Mg4Zr3Cu3Pd8 intermetallic (P4mm) by ML-r2SCAN → reflectance (450 nm) 46.9 %
YMgAl2 intermetallic (Cmcm) by ML-r2SCAN → universal anisotropy index 0.52
yttrium zirconium cobalt arsenide (YZr2Co4As4) (P4/mmm) by ML-r2SCAN → unscreened plasma energy of free electrons 2.31 eV
Ca4As2S (I-42d) by ML-r2SCAN → electronic polarisability 27.7 Å³ per formula unit